Estimated by a model fitted to DFT

tungstenite (WS2) (space group P6_3/mmc), Mg–Mg complex (MgW–MgW) by estimated HSE06 hybrid DFT (remark: shallow levels aren't counted) → transition level ε(0/1-) measured from the VBM 0.49 eV
monoclinic HfZrO4 (space group Pc), Y–Zn complex (YHf–ZnZr), an ordered alloy by ML-estimated HSE06 hybrid DFT → binding energy (energy released on pairing) for (Y_Hf-Zn_Zr)^1+ from Y_Hf^0 + Zn_Zr^1+ 0.91 eV